Estimates, from a fitted model

Each compound, then its ML-estimated thermal conductivity [W m⁻¹ K⁻¹]
Ag8SnTe6 is 0.27
In3Ni8Si is 21
SrGdCrHO6 is 1.8
Ga2Se5 is 1.2
Bi2CeSr2 is 1.1
tantalum(III) bromide (TaBr3) is 1.6
CeBiTe2O is 0.71
NiScO2 is 24